| Formula | Space group | Theory | Estimated band gap [eV] |
|---|---|---|---|
| Ge₁₁OsSi₁₂O₄₈ | C2 | ML-DFT-HSE06 | 2.64 |
| Tl₂W₂O₇ | P3̄ | ML-DFT-HSE06 | 3.56 |